{"formula": "Sr0.5Pb0.5TiO3/Sr0.5Ca0.5HfO3 on CaZrO3(001)", "xc": "an ML model of a dielectric-dependent hybrid + SOC", "remark": "this method failed a lab check", "conduction band step from the first layer to the second layer [eV]": 2.43}
{"formula": "CuTa2S6", "sg": "C2/m", "xc": "ML-r2SCAN meta-GGA", "K0 [GPa]": 37.5}
{"formula": "AgTaMoS4", "sg": "C2", "xc": "ML-r2SCAN+rVV10", "predicted energy band gap [eV]": 0.52}
{"formula": "CaPdSi", "sg": "P-6m2", "case": "vacancy-mediated calcium self-diffusion, path: the easiest", "xc": "ML-r2SCAN+rVV10 on a learned potential's paths", "migration energy barrier [eV]": 1.25}
{"formula": "NiPt2Zn(111) surface", "sg": "P4/mmm", "xc": "an ML model of the study of adsorption in HSE06 (starting from r2SCAN+rVV10's structures)", "ΔE_H* (HSE06) [eV]": -0.62}
{"formula": "Mo", "sg": "Pm-3n", "case": "dilute-limit Zn incorporation", "xc": "ML-r2SCAN meta-GGA", "ΔH_sol (elemental solute reference) [eV]": 0.27}
{"formula": "NaLuF4", "sg": "P3", "case": "temperature: 300", "xc": "ML-r2SCAN meta-GGA", "isotopically pure average lattice thermal conductivity at 300 K (r2SCAN, BTE) [W/mK]": 2.20}
{"formula": "Rb2InI3", "sg": "C2/m", "xc": "ML-r2SCAN+rVV10", "ΔEf [eV per atom]": -1.28}
{"formula": "NaBa4Ru3O12", "sg": "P63mc", "xc": "ML-r2SCAN meta-GGA", "remark": "without LO-TO splitting", "highest-frequency Γ mode without LO–TO splitting [cm⁻¹]": 767}
{"formula": "Cu2GeS3", "sg": "Cc", "case": "hydrogen interstitial", "xc": "an ML model of the study of a defect (r2SCAN, against HSE06's band edges)", "remark": "further charges may be stable", "E_f(defect) at EF = (EV + EC)/2 for the most favorable chemical potentials [eV]": 1.68}
{"formula": "Ce3BeLaS7", "sg": "P63", "case": "at 300 K", "xc": "ML-r2SCAN meta-GGA", "κL (isotopically pure) [W/mK]": 1.53}
{"formula": "Sr2NiGe3", "sg": "P6/mmm", "xc": "ML-r2SCAN meta-GGA", "electrical resistivity at 300 K [μΩ·cm]": 35.2}
{"formula": "Y2Ge2O7(100) surface", "sg": "Fd-3m", "case": "from the bulk band edges", "xc": "ML-HSE06 hybrid DFT", "valence band maximum below the vacuum level [eV]": 7.06}
{"formula": "LiSnPS", "sg": "P-1", "xc": "ML-r2SCAN+rVV10", "effective mass of holes [m0]": 0.84}
{"formula": "Au4Zn2Sn3", "sg": "C2/m", "xc": "ML-r2SCAN meta-GGA", "predicted energy band gap [eV]": 0.00}
{"formula": "KNbO3/PbZr0.25Sn0.75O3 heterostructure, (001) orientation, at the in-plane lattice constant of YLuO3", "xc": "an ML model of a dielectric-dependent hybrid + SOC", "remark": "this method failed a lab check", "conduction band step from the first layer to the second layer [eV]": 1.00}